Estimated by a model fitted to DFT

Crystal  Functional  Remark  Work of separation [J/m²]
hexagonal Ta2GaC(0001)/fcc Pb(100) junction  ML-r2SCAN+rVV10  -  2.56
hexagonal Nb4AlC3(0001)/rhombohedral Y2C(0001) junction  ML-r2SCAN+rVV10  -  2.87
orthorhombic ScSi(001)/hexagonal Mg(10-11) junction  ML-r2SCAN+rVV10  -  1.43
tetragonal CoPt(100)/cubic BaNbO3(100) junction  ML-r2SCAN+rVV10  -  2.76
tetragonal FeNi(100)/tetragonal Cu2CdSiTe4(110) junction  ML-r2SCAN+rVV10  this method failed a lab check: work of separation  1.77
R-3m B6As(10-11) on Pnma BaCu2Se2(001)  ML-r2SCAN+rVV10  -  1.98
MoSi2-type TaNi2(110)/CsCl-type YbIn(100) junction  ML-r2SCAN+rVV10  -  3.06
Na(110)–NiSi2(110) interface  ML-r2SCAN+rVV10  this method has passed no lab check, and failed one on pairs that react  1.37
tetragonal Cu2CdSnS4(001)/chalcopyrite CuBS2(101) junction  ML-r2SCAN+rVV10  -  0.57
cubic Mo3Si(110)/cubic ZrRh3(111) junction  ML-r2SCAN+rVV10  -  4.56
zinc-blende AlSb(111)B/rhombohedral ZnTiO3(0001) junction  ML-r2SCAN+rVV10  -  1.62
rhombohedral SbI3(01-12)/trigonal CaZn2P2(10-11) junction  ML-r2SCAN+rVV10  -  0.34